crystal  theory  contact potential [eV]
Th(100) (Fm-3m) grown on Ti3AlN(100) (Pm-3m)  ML-r2SCAN+rVV10  -0.5
Li(100) (Im-3m) grown on AlTi4N3(0001) (P6_3/mmc)  ML-r2SCAN+rVV10  -1.9
LaNi2(100) (Fd-3m) grown on V3Sn(111) (Pm-3n)  ML-r2SCAN+rVV10  -0.6
Ti3SiC2(10-12) (P6_3/mmc) grown on TaN(100) (Fm-3m)  ML-r2SCAN+rVV10  1.3
NbN(100) (Fm-3m) grown on WTe2(001) (Pmn2_1)  ML-r2SCAN+rVV10  -1.5
Pm-3m TiTc(110) on P42/n Nb3Si(100)  ML-r2SCAN+rVV10  0.8
I4/m Zr5Te4(110) on Pm-3m BaMoO3(100)  ML-r2SCAN+rVV10  0.3
I4/m Hf5Te4(110) on Pm-3m Ti3InN(110)  ML-r2SCAN+rVV10  0.1